{"compound": "monoclinic C10H8CaN6Se2", "space_group": "P2_1/c", "method": "ML-r²SCAN+rVV10", "transverse speed of sound [km s⁻¹]": 1.75}